Surrogate-model predictions

Formula, Functional, Remark, W_sep [J/m^2]
tetragonal FeNi (100) on a tetragonal CoPt (001) substrate, ML-r²SCAN+rVV10, -, 4.78
monoclinic TaTe2 (20-1) on a cubic Rb2PbCl6 (111) substrate, ML-r²SCAN+rVV10, this method failed a lab check: work of separation, 0.26
cubic NbN (100) on a cubic Co (111) substrate, ML-r²SCAN+rVV10, -, 2.79
tetragonal Mn2Au (001) on a cubic MgAu (110) substrate, ML-r²SCAN+rVV10, -, 2.19
tetragonal Ti5Te4 (110) on an orthorhombic YGe (111) substrate, ML-r²SCAN+rVV10, -, 1.03
La2SiO5 (100) with an Y (0001) overlayer, ML-r²SCAN+rVV10, this method failed a lab check: a work of adhesion's change between two substrates, 1.42
cubic Rh (110) on a tetragonal CoSn2 (110) substrate, ML-r²SCAN+rVV10, -, 3.72
Fm-3m ThN(111) on P42/mnm TaO2(100), ML-r²SCAN+rVV10, -, 2.59
CaWO4 (112) with a Pb (111) overlayer, ML-r²SCAN+rVV10, this method failed a lab check: a work of adhesion's change between two substrates, 0.4
P6/mmm HfB2(0001) on Cmcm YSi(111), ML-r²SCAN+rVV10, -, 3.25
orthorhombic Zn2PN3 (100) on an orthorhombic RuAl2 (101) substrate, ML-r²SCAN+rVV10, -, 1.97
tetragonal Ti5Se4 (100) on a cubic HfO2 (110) substrate, ML-r²SCAN+rVV10, this method failed a lab check: work of separation, 1.14
hexagonal Hf5Si3 (0001) on an orthorhombic Cs2S3 (110) substrate, ML-r²SCAN+rVV10, this method failed a lab check: work of separation, 1.57
Pbcn Mo2C(111) on P-421m BaS3(001), ML-r²SCAN+rVV10, this method failed a lab check: work of separation, 2.56
rhombohedral RbNdSe2 (0001) on a cubic InP (111)B substrate, ML-r²SCAN+rVV10, -, 0.55
cubic TiRe (100) on a rhombohedral Ti2O3 (11-20) substrate, ML-r²SCAN+rVV10, -, 3.07
hexagonal Cd (0001) on a cubic HfW2 (111) substrate, ML-r²SCAN+rVV10, -, 3.25
I4/m Ti5Se4(110) on Immm Na2PtO2(001), ML-r²SCAN+rVV10, this method failed a lab check: work of separation, 0.57
hexagonal Pd2Si (10-10) on a hexagonal Nb2GaC (10-10) substrate, ML-r²SCAN+rVV10, -, 2.42
monoclinic TiO (201) on a cubic LaH2 (110) substrate, ML-r²SCAN+rVV10, -, 1.57
orthorhombic Pd3B (110) on a hexagonal Os (10-11) substrate, ML-r²SCAN+rVV10, -, 4.64
orthorhombic Sb2Se3 (101) on a cubic MgO (100) substrate, ML-r²SCAN+rVV10, -, 0.29
cubic ZrB12 (110) on a cubic LiCl (100) substrate, ML-r²SCAN+rVV10, this method failed a lab check: work of separation, 0.63
cubic Nb3Au (111) on a cubic Ni (111) substrate, ML-r²SCAN+rVV10, -, 4.08
cubic Gd2O3 (110) on an orthorhombic GeAsSe (001) substrate, ML-r²SCAN+rVV10, -, 0.6
hexagonal Na3Sb (10-10) on an orthorhombic GdGaO3 (110) substrate, ML-r²SCAN+rVV10, -, 0.99
orthorhombic Mg2PN3 (100) on a cubic Na2O (111) substrate, ML-r²SCAN+rVV10, -, 0.59
hexagonal LiPd (10-10) on a cubic Na (110) substrate, ML-r²SCAN+rVV10, -, 1.52
NbSi2 (0001) with a Zr (0001) overlayer, ML-r²SCAN+rVV10, "this method has passed no lab check, and failed one on pairs that react", 4.2
Fddd TiSi2(010) on Pm-3m ScAl3(111), ML-r²SCAN+rVV10, -, 2.64
trigonal Si3N4 (10-10) on a monoclinic SrGa4O7 (001) substrate, ML-r²SCAN+rVV10, -, 2.16
ZnF2 (110) with a CuZn (110) overlayer, ML-r²SCAN+rVV10, this method failed a lab check: a work of adhesion's change between two substrates, 0.6